{"formula": "Ti5SiB2", "sg": "I4/mcm", "xc": "ML-GGA-PBEsol", "bulk elastic modulus [GPa]": 162}
{"formula": "Na₂MnNbO₆", "sg": "P1, No. 1", "xc": "ML-r²SCAN+U", "effective mass (holes) [m0]": 4.4}
{"formula": "C₁₉H₁₆INO", "sg": "P2₁, No. 4", "xc": "ML-r²SCAN+rVV10", "conduction-band effective mass [m0]": 6.5}
{"formula": "sodium magnesium phosphate (NaMgPO₄)", "sg": "Pnma, No. 62", "xc": "ML-r²SCAN, averaged at 300 K, over all directions", "direction-averaged hole mass [m0]": 3.9}